Machine-learning estimates, not calculations

[surrogate r2SCAN+rVV10] Ir₃Ge₇(110) [Im-3m]/TmMg(110) [Pm-3m]: W_sep = 3.1 J m⁻²
[surrogate r2SCAN+rVV10] R-3c Al2O3(01-12) on P63mc MgTe(10-10): W_sep = 0.73 J m⁻²
[surrogate r2SCAN+rVV10] W(110)/PdCoO₂(01−12) (remark: this method has passed no lab check, and failed one on pairs that react): W_sep = 3.6 J m⁻²
[surrogate r2SCAN+rVV10] Ti₅Si₃(0001) [P6₃/mcm]/SnSb₂Te₄(0001) [R-3m] (remark: this method failed a lab check: work of separation): W_sep = 2.16 J m⁻²